These calculated values have been blurred a little, so none is exact.

At the approximate HSE06 with spin–orbit coupling level, the energy of segregation from the bulk for Al_Si in the film at the a-Ti₀.₅₀Si₀.₅₀/Si interface (sample 6, site 5, neighbors: 6 Ti, 2 Si) is -0.46 eV.
Approximate r2SCAN (VASP, relaxed) puts the energy of segregation from the bulk for Se_Ge at the a-Ti₀.₅₀(Si,Ge)0.50/Si₀.₅Ge₀.₅ contact (plane 4, site 4, 3 Ge + 1 Si neighbours, sample 2) at -0.48 eV.
Here the energy of segregation from the bulk for sample 11 of the Si₀.₅Ge₀.₅/amorphous Ti₀.₅₀(Si,Ge)0.50 junction with Al in place of Si at film site 1 (neighboring atoms: 2 Ge and 2 Si) is given by approximate r2SCAN (Ansatz, on VASP's structure) as about -0.66 eV.
Modelling C for Si in plane 4 (site 1, with 2 Ge and 2 Si as neighbours) at a contact of amorphous Ti0.62(Si,Ge)0.38 on Si0.5Ge0.5, sample 3 with approximate r2SCAN (VASP, relaxed, cutoff ev: 400), one finds that the energy of segregation from the bulk is 0.16 eV.
In the approximate r2SCAN (VASP, relaxed, k points: 3) description of As for Si in plane 4 (site 6, with 4 Si as neighbours) at a contact of amorphous Ti0.50Si0.50 on Si, wide sample 6, the energy of segregation from the bulk is about -0.48 eV.
